Surrogate-model predictions

hexagonal zinc oxide (0001)B/cubic silicon(111) by ML-r2SCAN+rVV10 -> work of separation W_sep 2.5 J/m²
hexagonal hafnium diboride (10-11)/tetragonal Hf₅Te₄(110) by ML-r2SCAN+rVV10 -> work of separation W_sep 1.8 J/m²
orthorhombic BaCu₂Se₂(001)/orthorhombic SrCaGe(101) by ML-r2SCAN+rVV10 -> work of separation W_sep 1.8 J/m²
cubic gallium antimonide (110)/tetragonal lanthanum oxybromide (001) by ML-r2SCAN+rVV10 -> work of separation W_sep 0.2 J/m²